Surrogate-model predictions

Pmmn Cu3Al(001) on Fm-3m SrF2(111) by surrogate r2SCAN+rVV10 (remark: this method failed a lab check: work of separation) -> ideal work of separation (W_sep) 0.48 J/m2